Machine-learning estimates, not calculations

Task: estimate the ML-estimated HSE06 result for F on O's site next to interstitial vanadium (V, which isn't a vacancy) in HfO2 [Pca21].
Answer: binding energy (positive if they attract) (F_O(-1) + vanadium_i(-3) → F_O–vanadium_i(-4)) 0.76 eV

Q: What does ML-predicted HSE06 give for a Sb atom occupying a Ga lattice site next to a P atom occupying a N lattice site in hexagonal GaN?
A: The binding energy (positive if they attract) (Fermi level at the conduction band's bottom) is 0.03 eV.

Q: What does ML-predicted HSE06 give for Ca on Si's site next to Pd on Si's site in diamond cubic Si [Fd-3m]?
A: The binding energy (positive if they attract) (Ca_Si(0) + Pd_Si(0) → Ca_Si–Pd_Si(0)) is 1.87 eV.

Q: What does ML-estimated HSE06 give for a S atom occupying a Si lattice site next to a Ru atom occupying a C lattice site in 4H-SiC [#186]?
A: The binding energy (positive if they attract) (between neutral defects) is 2.23 eV.

Task: estimate the estimated HSE06 result for a Sr atom occupying a Si lattice site next to a C atom occupying an O lattice site in hafnon (HfSiO<sub>4</sub>).
Answer: binding energy (positive if they attract) (C_O(-2) + Sr_Si(-2) → C_O–Sr_Si(-4)) -1.8 eV

Q: What does ML-HSE06 give for P on O's site next to interstitial H in wurtzite ZnO [P63mc]?
A: The binding energy (positive if they attract) (P_O(+1) + H_i(+1) → P_O–H_i(+2)) is -0.24 eV.

Q: What does ML-HSE06 give for W on B's site next to interstitial Cl in h-BN [P63/mmc]?
A: The binding energy (positive if they attract) (W_B(+1) + Cl_i(+1) → W_B–Cl_i(+2)) is 0.4 eV.

Q: What does ML-HSE06 give for a Sc atom occupying a Hf lattice site next to a S atom occupying an O lattice site in ordered Hf<sub>0.5</sub>Zr<sub>0.5</sub>O<sub>2</sub> [#7] (an ordered alloy)?
A: The binding energy (positive if they attract) (S_O(+6) + Sc_Hf(+1) → S_O–Sc_Hf(+7)) is 2 eV.

Q: What does ML-estimated HSE06 give for a Ge atom occupying an Al lattice site next to a Br atom occupying an O lattice site in theta-Al<sub>2</sub>O<sub>3</sub>?
A: The binding energy (positive if they attract) (Br_O(+1) + Ge_Al(-1) → Br_O–Ge_Al(0)) is 1.35 eV.

Q: What does estimated HSE06 give for a P atom occupying a Zr lattice site next to a F atom occupying an O lattice site in monoclinic ZrO<sub>2</sub>?
A: The binding energy (positive if they attract) (F_O(+1) + P_Zr(-3) → F_O–P_Zr(-2)) is 1 eV.

Q: What does surrogate HSE06 give for a native O interstitial next to a B atom occupying a Si lattice site in α-quartz SiO<sub>2</sub> [#154]?
A: The binding energy (positive if they attract) (B_Si(0) + O_i(0) → B_Si–O_i(0)) is 1.99 eV.

Task: estimate the ML-estimated HSE06 result for a Ti atom occupying a Ga lattice site next to a N atom occupying an As lattice site in zinc-blende GaAs.
Answer: binding energy (positive if they attract) (N_As(0) + Ti_Ga(+1) → N_As–Ti_Ga(+1)) 0.04 eV